Machine-learning estimates, not calculations

Within estimated HSE06, the F_O-Mn_Mg pair in MgO [Fm-3m] is found to have a charge-conserving binding energy for F_O(+1) + Mn_Mg(-1) → F_O–Mn_Mg(0) of 0.96 eV.
Within estimated r2SCAN, interstitial Cr atoms [+2] in bixbyite In2O3 is found to have a rate-limiting migration barrier of 1.1 eV.
Within estimated r2SCAN, interstitially diffusing Re in the +2 charge state in HfZrO4 [Pc] (ordered ferroelectric) is found to have a kinetic barrier to long-range diffusion of 2.41 eV.
Within ML-estimated HSE06, Si on the B site beside Ge at a B site in h-BN [P63/mmc] (remark: shallow levels aren't counted) is found to have a ε(+1/0) − E_V of 2.35 eV.
Ge interstitial in the 0 charge state in Y3Al5O12 (garnet) was studied in ML-estimated HSE06, where its migration barrier equals 0.59 eV.
Within ML-predicted HSE06, substitutional Ti on the Hf site in the first coordination shell of the Mn_i defect in baddeleyite-type HfO2 is found to have a binding energy evaluated at the host's own trapped hole's level of 0.58 eV.
Within surrogate HSE06, a Li interstitial beside a C interstitial in diamond-cubic Ge [Fd-3m] (remark: shallow levels aren't counted) is found to have a transition level above valence band (0/-1) of 0.73 eV.
Within ML-predicted HSE06, the Sc_Si-Fe_i pair in α-quartz SiO2 is found to have a binding energy (attraction positive) for Sc_Si(-1) + Fe_i(+1) → Sc_Si–Fe_i(0) of 1.52 eV.
Within surrogate HSE06, interstitial Ga in charge state +3 in bulk 2H-WSe2 is found to have a rate-limiting migration barrier of 1.17 eV.
Within ML-predicted HSE06 hybrid DFT, a complex of a substitutional vanadium impurity and a substitutional Au impurity in carbon (C) [#227] is found to have a binding energy (positive if they attract) (Au_C(-1) + vanadium_C(0) → Au_C–vanadium_C(-1)) of 4.46 eV.
Within ML-r2SCAN, interstitial ruthenium diffusion in Si [Fd-3m] (diamond-cubic, charge +1) is found to have a hopping barrier for long-range diffusion of 0.99 eV.
Migration of interstitial Se in GeO2 [P42/mnm] (rutile, charge +2) was studied in estimated HSE06, where its activation energy for migration equals 1.18 eV.
Within ML-estimated HSE06, the V_N defect with the Cr_i defect as its nearest neighbour in β-Si3N4 is found to have a complex binding energy for total charge +2 of 1.16 eV.
Within estimated r2SCAN, the -1 state of N substituting Te and migrating via a Te vacancy in CdTe [F-43m] (zinc-blende) is found to have a migration barrier of 1.87 eV.
Within ML-estimated HSE06, Mg on Ga's site next to Mo on Ga's site in β-Ga2O3 (remark: shallow levels aren't counted) is found to have a position of the 0/-1 level above the VBM of 3.6 eV.
Si on Mo's site next to Si on Mo's site in 2H-MoS2 [P63/mmc] was studied in surrogate HSE06, where its fixed-charge binding energy (q = -3) equals -0.34 eV.
Within ML-HSE06, Ga substituting for Zn paired with a Sr_Zn substitution in zinc-blende ZnTe is found to have a complex binding energy with E_F at the conduction band's bottom of 0.11 eV.
Within ML-HSE06, a W atom occupying a Si site beside Mn substituting for Si in zircon, ZrSiO4 is found to have a pair binding energy for a Fermi level at the valence band's top of -1.47 eV.
Within ML-predicted HSE06, Nb on Si's site next to a vacancy of Hf in hafnon, HfSiO4 (remark: shallow levels aren't counted) is found to have a transition level above valence band (-1/-3) of 1.92 eV.
Au_int, q = -1 in SiC (3C) was studied in ML-predicted HSE06, where its rate-limiting migration barrier equals 1.81 eV.
The 1NN complex of Ni at a site normally held by Ga with Cd at a site normally held by Ga in wurtzite GaN was studied in ML-estimated HSE06, where its binding energy (positive if they attract) (Cd_Ga(-1) + Ni_Ga(-1) → Cd_Ga–Ni_Ga(-2)) equals -0.38 eV.
Within surrogate HSE06, an Al_Zr substitution paired with an As_Zr substitution in monoclinic ZrO2 is found to have a complex binding energy with E_F at the host's own trapped hole's level of 0.42 eV.
Within ML-estimated HSE06, Se on the O sublattice directly beside a vacancy on the Ce sublattice in fluorite CeO2 (remark: shallow levels aren't counted) is found to have a 0/-2 charge-state transition energy above the VBM of 2.09 eV.
Within surrogate HSE06, one Si atom in place of a host Sn atom and the Mg-on-Sn substitution on neighbouring sites in litharge-type SnO (remark: shallow levels aren't counted) is found to have a ε(0/-2) − E_V of 0.51 eV.